None of the values below was calculated or measured; each is a machine-learned estimate of what the named method would yield. Some random noise has been added.

The ML-HSE value of the binding energy (positive if they attract) (between neutral defects) for the complex formed by an interstitial Ti atom and substitutional Al in diamond-cubic Ge is 1.0 eV.
The ML-HSE Eb (> 0 is attractive) for neutral pair from neutral constituents for the cobalt–chromium complex (Co(i)–Cr(i)) in α-Ge is 1.3 eV.
For a pair made of Pd at the Ge position and a Pt interstitial in zincblende Si0.5Ge0.5 (F-43m, alloy in an ordered configuration), the ML-HSE binding energy (positive if bound) for neutral pair from neutral constituents is 1.69 eV.
ML-HSE | the Mo_i defect trapped by a dopant-vacancy complex of composition AlV in diamond-cubic Ge (remark: all defects neutral) | stepwise interstitial binding energy | about 2.6 eV
When the complex formed when an extra zinc atom between lattice sites joins a vacant site bordered by one In in substitutional positions in diamond cubic Si (Fd-3m) (remark: all defects neutral) is treated with ML-HSE, the incremental interstitial binding energy is 4.0 eV.
Note that the ML-HSE E_b for neutral pair from neutral constituents (positive = bound) for Bi on Ge's site next to interstitial Li in diamond-cubic Ge (Fd-3m) is 0.45 eV.
Method: ML-HSE; property: E$_b$ for neutral pair from neutral constituents (energy released on pairing); structure: F on Si's site next to interstitial Sc in zinc-blende SiGe (F-43m, an ordered alloy); value: 2.9 eV.
Estimated pairing energy for neutral defects (energy released on pairing) for the Ru_i–Cr_i pair in zinc-blende Si0.5Ge0.5 (No. 216, modeled as an ordered alloy) (ML-HSE): 0.9 eV.
Applied to the defect in Si (elemental silicon) made by adding an extra aluminum atom between lattice sites to a vacancy whose nearest neighbours include two Al (remark: all defects neutral), ML-HSE gives the interstitial trapping energy as 3.70 eV.
Here the pairing energy for neutral defects (> 0 is attractive) for interstitial Fe next to interstitial N in diamond cubic Si (Fd-3m) is given by ML-HSE as about 1.5 eV.
For a system consisting of a pair made of palladium in an interstitial position and substitutional magnesium (Pd_i–Mg_Ge) in germanium, the ML-HSE binding energy (isolated defects minus complex) for neutral defects is about 1.8 eV.
Here the interstitial binding energy (relative to the existing neutral cluster and a distant neutral interstitial, positive if bound) for a single nitrogen interstitial trapped by a vacant site bordered by three Mg in substitutional positions in diamond cubic Si (Fd-3m) is given by ML-HSE as 3.94 eV.
For reference, the ML-HSE binding energy (energy cost of separating the pair) for neutral defects for a pair made of a substitutional calcium atom and a substitutional ruthenium atom in Si is 2.04 eV.
For Sb on Ge's site next to Ta on Ge's site in zinc-blende SiGe (F-43m, an ordered alloy), the E_bind (neutral defects, positive means attraction) expected from ML-HSE is about 0.6 eV.
The pairing energy (positive means attraction) for neutral pair from neutral constituents that ML-HSE assigns to a Ni–O defect pair (NiGe–OSi) in zinc blende Si$_{0.5}$Ge$_{0.5}$ (alloy in an ordered configuration) is 1.68 eV.
In ML-HSE, the binding energy (positive if they attract) (between neutral defects) associated with interstitial Al next to interstitial O in zinc-blende SiGe (F-43m, an ordered alloy) is 1.5 eV.
Evaluating the full dissociation energy (cost of separating the cluster into a vacancy and individual dopants, all neutral) for a single Se3GaV defect in α-Ge with ML-HSE gives about 7.2 eV.
Checked the ML-HSE Eb for neutral defects (isolated defects minus complex) for the sodium–tantalum complex (Na_i–Ta_Ge) in germanium and got about 0.77 eV.
